Predictions of a model fitted to DFT for possibly hypothetical materials.

Calculations on hydrogen at an interstitial site in RhNbO4 [I4_1md] with ML-DD-RSH-CAM (remark: further charges may be stable) yield an acceptor ionization energy (0/1-) of 2.96 eV.

With ML-r2SCAN+rVV10 with HSE06 band edges, we obtain for substitutional zinc on the bromine site in CsNb4Br11 [Pmma] (remark: further charges may be stable) an acceptor ionization energy (0/1-) of 1.00 eV.

With ML-DFT-HSE06, we obtain for substitutional nitrogen on the oxygen site in P2Te2O9 [Cc] (remark: further charges may be stable) an acceptor ionization energy (0/1-) of 1.65 eV.

With ML-r2SCAN with HSE06 band edges, we obtain for substitutional nitrogen on the sulfur site in Ag2BeGeS4 [I-4] (remark: further charges may be stable) an acceptor ionization energy (0/1-) of 0.57 eV.

With ML-r2SCAN+rVV10 with HSE06 band edges, we obtain for substitutional scandium on the bromine site in CsCdBr3 [P6_3/mmc] (remark: further charges may be stable) an acceptor ionization energy (0/1-) of 3.21 eV.

With ML-DFT-HSE06, we obtain for substitutional iron on the gallium site in GaAs [F-43m] (remark: further charges may be stable) an acceptor ionization energy (0/1-) of 0.47 eV.

Calculations on antisite selenium on the mercury sublattice in Mg2HgSe3 [Cc] with ML-r2SCAN with HSE06 band edges (remark: further charges may be stable) yield an acceptor ionization energy (0/1-) of 1.82 eV.

With ML-r2SCAN with HSE06 band edges, we obtain for substitutional zinc on the phosphorus site in ordered CdGe0.5Si0.5P2 [I-4] (remark: further charges may be stable) an acceptor ionization energy (0/1-) of 1.09 eV.

Calculations on a sodium vacancy defect in NaLuRuH6 [F-43m] with ML-DFT-HSE06 (remark: further charges may be stable) yield an acceptor ionization energy (0/1-) of 0.85 eV.

Calculations on substitutional tellurium on the iodine site in BiI3 [R-3] with ML-DFT-HSE06 (remark: further charges may be stable) yield an acceptor ionization energy (0/1-) of 1.06 eV.

With ML-DFT-HSE06, we obtain for a tantalum vacancy defect in AgCu2TaTe2S2 [P2] (remark: further charges may be stable) an acceptor ionization energy (0/1-) of 0.79 eV.

With ML-r2SCAN+rVV10 with HSE06 band edges, we obtain for interstitial Br in HgAsS2Br [P21/m] (remark: further charges may be stable) an acceptor ionization energy (0/1-) of 1.12 eV.